Approximate values: calculated results with some random noise added.

For the pair binding energy (neutral defects, energy released on pairing) of a defect pair of substitutional zinc on the indium site and substitutional aluminum on the indium site in cubic indium sesquioxide, approximate HSE06 yields 0.39 eV.
Method: approximate HSE06; property: pair binding energy (EF = Ev + Eg/2, energy released on pairing); structure: C on Si's site next to interstitial F in α-quartz SiO2 (P3221) (remark: C_Si–F_i(0) can rearrange into a lower defect; C_Si–F_i can rearrange into a lower defect; F_i can rearrange into a lower defect); value: -0.8 eV.
The entry for a defect pair of substitutional gallium on the silicon site and substitutional carbon on the oxygen site in alpha-quartz silicon dioxide (remark: C_O–Ga_Si can rearrange into a lower defect) records the approximate HSE06 pair binding energy (neutral defects, energy released on pairing) as about 3.34 eV.
Property: conduction band discontinuity ΔEc (positive if higher in NaHoS2); system: R-3m NaHoS2(10-14) on I-42d AgAlS2(110) (remark: 4f levels left out); approximate r2SCAN+rVV10 with HSE06 band edges value: -0.50 eV.
Result for the Mo Σ5(310) GB with interstitial C (site 1) in a 2× supercell, approximate r²SCAN level, grain boundary segregation energy per defect: -3.08 eV.
Estimated metastable charge-state transition level (0/−1) under the CBM for a silicon antisite on the nitrogen site in β-trisilicon tetranitride (approximate HSE06): 2.8 eV.
